{"compound": "monoclinic Gd6Ti4O17", "space_group": "P2/c", "system": "Zr-on-Gd substitution, in the growth environment that most promotes this defect", "method": "ML-r2SCAN with HSE06 band edges", "remark": "further charges may be stable", "formation energy with the Fermi level at midgap [eV]": -1.0}
{"compound": "chalcopyrite copper indium ditelluride", "system": "N-on-Te substitution, in the growth environment that most promotes this defect", "method": "ML-r2SCAN+rVV10 with HSE06 band edges", "remark": "further charges may be stable", "formation energy with the Fermi level at midgap [eV]": 2.6}
{"compound": "rhombohedral ZnGa4As4S", "space_group": "R3m", "system": "Si-on-As substitution, in the growth environment that most promotes this defect", "method": "ML-r2SCAN with HSE06 band edges", "remark": "further charges may be stable", "formation energy with the Fermi level at midgap [eV]": 0.1}
{"compound": "hexagonal ordered W0.5Mo0.5S2", "space_group": "P-6m2", "system": "H interstitial", "method": "an ML model of the study of a defect (r2SCAN+rVV10, against HSE06's band edges)", "remark": "further charges may be stable", "defect formation energy (DFE) with E_F at the center of the band gap, under defect-favoring growth conditions [eV]": 2.1}
{"compound": "ScAsS3", "space_group": "Pnma", "system": "Ca on Sc's site, in the growth that favours it most", "method": "ML-r2SCAN+rVV10 with HSE06 band edges", "remark": "further charges may be stable", "formation energy with the Fermi level at midgap [eV]": 1.0}
{"compound": "orthorhombic Ca2O2(TeO3)", "space_group": "Aem2", "system": "missing Te atom, in the growth environment that most promotes this defect", "method": "ML-r2SCAN+rVV10 with HSE06 band edges", "remark": "further charges may be stable", "formation energy with the Fermi level at midgap [eV]": 6.0}
{"compound": "LaAg5F8", "space_group": "I-4m2", "system": "Ge on La's site", "method": "an ML model of the study of a defect (r2SCAN, against HSE06's band edges)", "remark": "further charges may be stable", "defect formation energy (DFE) with E_F at the center of the band gap, under defect-favoring growth conditions [eV]": 1.1}
{"compound": "trigonal Sr24Hf5ZrO36", "space_group": "P-3", "system": "Al-on-Hf substitution", "method": "an ML model of the study of a defect (r2SCAN, against HSE06's band edges, with one trapped carrier's self-interaction removed)", "remark": "further charges may be stable", "defect formation energy (DFE) with E_F at the center of the band gap, under defect-favoring growth conditions [eV]": 0.7}